Machine-learning estimates, not calculations

crystal  symmetry  system  functional  migration barrier [eV]
garnet Y₃Al₅O₁₂  -  cobalt interstitial migration, charge state +1  ML-predicted r²SCAN  0.62
zincblende indium(III) phosphide  -  argon interstitial migration, charge state +2  ML-predicted r²SCAN  1.37
fluorite-type nickel disilicide  -  vacancy-assisted diffusion of substitutional yttrium on nickel sites  ML-predicted r²SCAN  3.44
CaF2  Fm-3m  Pt migration by the interstitial mechanism, fluorite-type, charge +2  ML-predicted HSE  2.11
3C-silicon carbide  -  tungsten interstitial migration, charge state 0  ML-estimated r²SCAN  2.13
rutile stannic oxide  -  bromine interstitial migration, charge state +1  ML-predicted HSE  0.56
ZnS  F-43m  Br migration by the interstitial mechanism, zinc-blende, charge -1  ML-predicted HSE  0.63
rutile germania  -  indium interstitial migration, charge state +1  estimated HSE  0.7
monoclinic zirconium dioxide  -  ruthenium interstitial migration, charge state +2  estimated r²SCAN  3.43
zincblende boron arsenide  -  manganese interstitial migration, charge state +2  ML-r²SCAN  1.52
bixbyite yttria  -  platinum interstitial migration, charge state +1  ML-r²SCAN  1.12
orthorhombic disilicon dinitride oxide  -  lutetium interstitial migration, charge state +3  ML-r²SCAN  1.4
zincblende zinc(II) selenide  -  cobalt interstitial migration, charge state +1  ML-predicted r²SCAN  0.44
zincblende cadmium telluride  -  palladium interstitial migration, charge state 0  ML-predicted r²SCAN  0.41
bixbyite indium(III) oxide  -  titanium interstitial migration, charge state +3  ML-predicted r²SCAN  1.47
Ga2O3  C2/m  P migration by the interstitial mechanism, β-phase, charge -1  ML-predicted r²SCAN  0.86
Ge  Fd-3m  Mo migration by the vacancy mechanism, diamond-cubic, on Ge's site, paired with a vacancy of Ge, charge -1  ML-estimated r²SCAN  1.45
MgO  Fm-3m  Pt migration by the interstitial mechanism, rock-salt, charge +2  ML-predicted r²SCAN  1.24
BeO  P63mc  vanadium migration by the interstitial mechanism, wurtzite, charge +1  surrogate HSE  1.63
rhombohedral LAO  -  platinum interstitial migration, charge state 0  estimated r²SCAN  1.47
zincblende zinc telluride  -  carbon interstitial migration, charge state -1  ML-r²SCAN  0.63
ordered ferroelectric HZO  -  copper interstitial migration, charge state +1  ML-estimated r²SCAN  1.05
hexagonal boron nitride  -  chromium interstitial migration, charge state 0  surrogate HSE  0.27
orthorhombic nickel monosilicide  -  vacancy-assisted diffusion of substitutional aluminum on silicon sites  ML-predicted r²SCAN  1.62
TiSi2  Fddd  Bi migration by the vacancy mechanism, C54, on Ti's site, paired with a vacancy of Ti  ML-r²SCAN  4.28
zircon-type ZrSiO₄  -  vacancy-assisted diffusion of substitutional chlorine on oxygen sites, charge state +3  surrogate HSE  2.7
rocksalt titanium monocarbide  -  vacancy-assisted diffusion of substitutional gallium on carbon sites  estimated r²SCAN  4.94
wurtzite gallium(III) nitride  -  silver interstitial migration, charge state +1  ML-predicted r²SCAN  0.75
corundum aluminum oxide  -  vacancy-assisted diffusion of substitutional phosphorus on aluminum sites, charge state -1  estimated HSE  2.72
diamond-cubic carbon  -  beryllium interstitial migration, charge state +2  ML-predicted HSE  1.16
bixbyite scandia  -  platinum interstitial migration, charge state 0  estimated HSE  1.5
bcc niobium metal  -  vacancy-assisted diffusion of substitutional bismuth on niobium sites  ML-predicted r²SCAN  1.15